Machine-learning estimates, not calculations

| Crystal | Functional | Remark | Interfacial work of separation [J/m²] |
|---|---|---|---|
| tetragonal VNi3(101)/tetragonal La2BiO2(101) | estimated r²SCAN+rVV10 | - | 2.4 |
| tetragonal TiSb2(110)/trigonal HfS2(0001) | estimated r²SCAN+rVV10 | this method failed a lab check: work of separation | 0.31 |
| Pb(111) bonded to Si-terminated W5Si3-type Mo5Si3(110) | estimated r²SCAN+rVV10 | this method has passed no lab check, and failed one on pairs that react | 1.18 |
| hexagonal Zr5Si3(10-10)/tetragonal Pt2Si(112) | estimated r²SCAN+rVV10 | - | 4.02 |